compound & symmetry & system & functional & energy required to interchange two atoms on nearby lattice sites [eV] \\
\hline
Ru2Mg3ZnSi4 & P-4m2 & Mg and Zn on each other's sites, charge: 0 & ML-DFT-r2SCAN & 0.08 \\